Formula & Theory & Remark & Electron barrier from the first layer into the second [eV] \\
\hline
NaSbO$_{3}$/Bi$_{0.5}$Y$_{0.5}$ScO$_{3}$, coherently strained to (001)-oriented SrTiO$_{3}$ & an ML model of a dielectric-dependent hybrid+SOC & this method failed a lab check & 2.59 \\
Ca0.5Pb0.5HfO3/PbZrO3 on SrZr0.5Hf0.5O3(001) & an ML model of a dielectric-dependent hybrid+SOC & this method failed a lab check & -1.10 \\
KSb$_{0.5}$Ta$_{0.5}$O$_{3}$/BiLu$_{0.75}$In$_{0.25}$O$_{3}$, coherently strained to (001)-oriented SrTiO$_{3}$ & an ML model of a dielectric-dependent hybrid+SOC & this method failed a lab check & -0.22 \\
Ca$_{0.5}$Ba$_{0.5}$HfO$_{3}$/NaSb$_{0.5}$Ta$_{0.5}$O$_{3}$, coherently strained to (001)-oriented SrHf$_{0.75}$Ti$_{0.25}$O$_{3}$ & an ML model of a dielectric-dependent hybrid+SOC & this method failed a lab check & -1.30 \\
Pb$_{0.5}$Sr$_{0.5}$TiO$_{3}$/SrTiO$_{3}$, coherently strained to (001)-oriented LaAl$_{0.75}$Ga$_{0.25}$O$_{3}$ & an ML model of a dielectric-dependent hybrid+SOC & this method failed a lab check & 0.07 \\
β-Al$_{0.25}$In$_{0.5}$Ga$_{1.25}$O$_{3}$/β-Ga$_{0.5}$Al$_{1.5}$O$_{3}$, coherently strained to (001)-oriented β-Ga$_{2}$O$_{3}$ & an ML model of a dielectric-dependent hybrid+SOC & this method failed a lab check & 1.44 \\
AgNbO3/K0.5Ag0.5TaO3 on YSc0.25In0.75O3(001) & an ML model of a dielectric-dependent hybrid+SOC & this method failed a lab check & 0.75 \\
BiSc$_{0.75}$Al$_{0.25}$O$_{3}$/KNbO$_{3}$, coherently strained to (001)-oriented SrTiO$_{3}$ & an ML model of a dielectric-dependent hybrid+SOC & this method failed a lab check & -1.31 \\
β-In$_{0.25}$Al$_{0.75}$GaO$_{3}$/β-In$_{0.5}$Al$_{1.5}$O$_{3}$, coherently strained to (001)-oriented β-Al$_{0.5}$Ga$_{1.5}$O$_{3}$ & an ML model of a dielectric-dependent hybrid+SOC & this method failed a lab check & 0.35 \\
PbSn0.75Ti0.25O3/NaSbO3 on Ba0.5Pb0.5TiO3(001) & an ML model of a dielectric-dependent hybrid+SOC & this method failed a lab check & -1.78 \\
Y$_{0.5}$La$_{0.5}$ScO$_{3}$/LaScO$_{3}$, coherently strained to (001)-oriented SrTi$_{0.75}$Ge$_{0.25}$O$_{3}$ & an ML model of a dielectric-dependent hybrid+SOC & this method failed a lab check & -0.13 \\
β-Al1.25Ga0.75O3/β-Al1.25In0.5Ga0.25O3 on β-Al0.5In0.25Ga1.25O3(001) & an ML model of a dielectric-dependent hybrid+SOC & this method failed a lab check & -0.59 \\
PbTi$_{0.75}$Zr$_{0.25}$O$_{3}$/Ag$_{0.5}$Na$_{0.5}$TaO$_{3}$, coherently strained to (001)-oriented BaZr$_{0.25}$Ti$_{0.75}$O$_{3}$ & an ML model of a dielectric-dependent hybrid+SOC & this method failed a lab check & 0.47 \\
SrZr0.5Hf0.5O3/Ca0.5Pb0.5SnO3 on LSAT(001) & an ML model of a dielectric-dependent hybrid+SOC & this method failed a lab check & -1.40 \\
BaTiO$_{3}$/KSb$_{0.25}$Ta$_{0.75}$O$_{3}$, coherently strained to (001)-oriented PbSnO$_{3}$ & an ML model of a dielectric-dependent hybrid+SOC & this method failed a lab check & 0.35 \\
β-In0.25Ga1.75O3/β-Al0.5In0.5GaO3 on β-Al0.25In0.25Ga1.5O3(010) & an ML model of a dielectric-dependent hybrid+SOC & this method failed a lab check & 0.14 \\
LaScO$_{3}$/SrTi$_{0.25}$Sn$_{0.75}$O$_{3}$, coherently strained to (001)-oriented SrZr$_{0.5}$Ti$_{0.5}$O$_{3}$ & an ML model of a dielectric-dependent hybrid+SOC & this method failed a lab check & -1.44 \\
Ca0.5Pb0.5SnO3/LaAl0.5Sc0.5O3 on SrSn0.25Ti0.75O3(001) & an ML model of a dielectric-dependent hybrid+SOC & this method failed a lab check & 2.04 \\
K$_{0.5}$Na$_{0.5}$Ta$_{0.5}$Sb$_{0.5}$O$_{3}$/KSbO$_{3}$, coherently strained to (001)-oriented SrTiO$_{3}$ & an ML model of a dielectric-dependent hybrid+SOC & this method failed a lab check & -3.79 \\
BiAlO$_{3}$/PbTi$_{0.5}$Hf$_{0.5}$O$_{3}$, coherently strained to (001)-oriented LaScO$_{3}$ & an ML model of a dielectric-dependent hybrid+SOC & this method failed a lab check & 0.86 \\
β-Al0.75Ga1.25O3/β-Al0.5In0.5GaO3 on β-Al0.25In0.25Ga1.5O3(−201) & an ML model of a dielectric-dependent hybrid+SOC & this method failed a lab check & -0.38 \\
NaNbO3/KTa0.5Nb0.5O3 on La0.5Bi0.5ScO3(001) & an ML model of a dielectric-dependent hybrid+SOC & this method failed a lab check & 0.00 \\
AgNb$_{0.25}$Ta$_{0.75}$O$_{3}$/KTaO$_{3}$, coherently strained to (001)-oriented SrHf$_{0.75}$Ti$_{0.25}$O$_{3}$ & an ML model of a dielectric-dependent hybrid+SOC & this method failed a lab check & 0.20 \\
BaSn$_{0.5}$Zr$_{0.5}$O$_{3}$/Y$_{0.5}$La$_{0.5}$ScO$_{3}$, coherently strained to (001)-oriented BaSnO$_{3}$ & an ML model of a dielectric-dependent hybrid+SOC & this method failed a lab check & -0.05 \\
K$_{0.5}$Ag$_{0.5}$Nb$_{0.75}$Sb$_{0.25}$O$_{3}$/CaTiO$_{3}$, coherently strained to (001)-oriented AgNbO$_{3}$ & an ML model of a dielectric-dependent hybrid+SOC & this method failed a lab check & 0.77 \\
LaScO$_{3}$/SrSn$_{0.75}$Zr$_{0.25}$O$_{3}$, coherently strained to (001)-oriented SrTiO$_{3}$ & an ML model of a dielectric-dependent hybrid+SOC & this method failed a lab check & -1.23 \\
YScO3/PbTi0.5Ge0.5O3 on PbZr0.5Hf0.5O3(001) & an ML model of a dielectric-dependent hybrid+SOC & this method failed a lab check & -2.37 \\
LaY$_{0.25}$Sc$_{0.75}$O$_{3}$/PbSnO$_{3}$, coherently strained to (001)-oriented LaSc$_{0.5}$In$_{0.5}$O$_{3}$ & an ML model of a dielectric-dependent hybrid+SOC & this method failed a lab check & -2.75 \\
β-AlGaO$_{3}$/β-Ga$_{1.25}$Al$_{0.75}$O$_{3}$, coherently strained to (010)-oriented β-In$_{0.25}$Ga$_{1.75}$O$_{3}$ & an ML model of a dielectric-dependent hybrid+SOC & this method failed a lab check & -0.29 \\
LaY$_{0.25}$Al$_{0.75}$O$_{3}$/BaSnO$_{3}$, coherently strained to (001)-oriented SrZr$_{0.5}$Ti$_{0.5}$O$_{3}$ & an ML model of a dielectric-dependent hybrid+SOC & this method failed a lab check & -3.42 \\
Ag$_{0.5}$K$_{0.5}$TaO$_{3}$/KNbO$_{3}$, coherently strained to (001)-oriented KTa$_{0.5}$Nb$_{0.5}$O$_{3}$ & an ML model of a dielectric-dependent hybrid+SOC & this method failed a lab check & -0.74 \\
BaSn$_{0.5}$Zr$_{0.5}$O$_{3}$/Ba$_{0.5}$Ca$_{0.5}$Zr$_{0.25}$Hf$_{0.75}$O$_{3}$, coherently strained to (001)-oriented LaInO$_{3}$ & an ML model of a dielectric-dependent hybrid+SOC & this method failed a lab check & -0.67 \\